Estimates, from a fitted model

Columns: ML-estimated elastic constant C12 [GPa]; ML-estimated melting point [K]; ML-estimated shear modulus [gigapascals]; ML-estimated volume per atom [Å³]
Mg-Ga-Mo compound Mg$_{2}$GaMo$_{5}$ = 114 1673 76 16.08
Na-Al-Tl compound NaAlTl = 23.3 691 15 24.7
potassium zirconium iron chloride KZrFeCl$_{7}$ = 13.5 789 9 26.1
SmRb2I3S = 8.6 1056 9 41.0
Rh-Ga compound RhGa$_{2}$ = 86 1217 66 15.05
zinc copper fluoride ZnCu$_{3}$F$_{8}$ = 62 1075 31 11.59
iron nickel fluoride Fe$_{0.9}$Ni$_{0.1}$F$_{2}$ = 90 1322 35 12.00
K3GeI7 = 8.3 610 4.8 41.0
Ni-Pt compound Ni$_{0.58}$Pt$_{0.42}$ = 174 1675 80 12.82
Ta-Nb compound Ta$_{0.9733}$Nb$_{0.0267}$ = 161 3183 68 18.03
HOTm = 71 1989 68 11.80
Pr$_{2}$Si$_{3}$B$_{6}$Mo$_{15}$ = 130 2232 120 13.92
YFe$_{2}$B$_{2}$C = 121 1931 90 10.98
hafnium silver fluoride HfAgF$_{5}$ = 48.5 856 17 13.55
Ti0.9Ga0.1 = 74 1649 51 17.16
potassium cesium fluoride K$_{0.6}$Cs$_{0.4}$F = 14.6 1022 14 22.0
Rb$_{2}$SeBr$_{6}$ = 11.9 875 7.7 32.4
Rb$_{3}$HgGe$_{3}$Br$_{11}$ = 8.4 586 6.3 34.6
Mn0.98Mg0.01Ca0.003Cd0.007CO3 = 95 1310 48 10.34
cubic Mn-Ni compound Mn$_{2}$Ni [Fm$\bar{3}$m, No. 225] = 90 1433 64 12.82
lanthanum neodymium oxide La$_{1.8}$Nd$_{0.2}$O$_{3}$ = 98 2369 48 17.33
Mo3Sb6.2Te0.8 = 75 1469 63 22.3
Ti(TeO$_{4}$)$_{2}$ = 40.9 1289 77 11.97
Cd$_{2}$SiGeSeS$_{5}$ = 23.9 1161 19 23.4